{"compound": "hexagonal Tm(0001)/mullite-type Bi2Al4O9(100)", "method": "ML-r2SCAN+rVV10", "remark": "this method failed a lab check", "W_sep [J m⁻²]": 4.04}
{"compound": "orthorhombic YF3(010)/monoclinic ScTaO4(010)", "method": "ML-r2SCAN+rVV10", "remark": "this method failed a lab check", "W_sep [J m⁻²]": 0.99}
{"compound": "cubic NbN(100)/cubic SnF3(100)", "method": "ML-r2SCAN+rVV10", "remark": "this method failed a lab check", "W_sep [J m⁻²]": 1.15}
{"compound": "P-3m1 SiTe2(0001) on P-3m1 TiSe2(0001)", "method": "ML-r2SCAN+rVV10", "remark": "this method failed a lab check", "W_sep [J m⁻²]": 0.30}
{"compound": "I41md NbAs(001) on Pnma YCuS2(100)", "method": "ML-r2SCAN+rVV10", "remark": "this method failed a lab check", "W_sep [J m⁻²]": 2.11}
{"compound": "trigonal MgAl2C2(0001)/orthorhombic Sr2PdO3(001)", "method": "ML-r2SCAN+rVV10", "remark": "this method failed a lab check", "W_sep [J m⁻²]": 1.09}
{"compound": "hexagonal Co(0001)/PdTl(110) [P4/mmm], coincidence cell 4", "method": "ML-r2SCAN+rVV10", "remark": "this method failed a lab check", "W_sep [J m⁻²]": 2.42}
{"compound": "rhombohedral ZnSnF6(01-12)/monoclinic LaTaO4(001)", "method": "ML-r2SCAN+rVV10", "remark": "this method failed a lab check", "W_sep [J m⁻²]": 0.96}
{"compound": "monoclinic LaTaO4(001)/orthorhombic NiSi(001), coincidence cell 3", "method": "ML-r2SCAN+rVV10", "remark": "this method failed a lab check", "W_sep [J m⁻²]": 1.59}
{"compound": "cubic NbN(100)/orthorhombic CaZnF4(010)", "method": "ML-r2SCAN+rVV10", "remark": "this method failed a lab check", "W_sep [J m⁻²]": 0.87}
{"compound": "hexagonal Ru(0001)/tetragonal MoSi2(110)", "method": "ML-r2SCAN+rVV10", "remark": "this method failed a lab check", "W_sep [J m⁻²]": 5.34}
{"compound": "C2/m BaBiO3(111) on P-4m2 AlInAs2(100) [zincblende (110)]", "method": "ML-r2SCAN+rVV10", "remark": "this method failed a lab check", "W_sep [J m⁻²]": 2.13}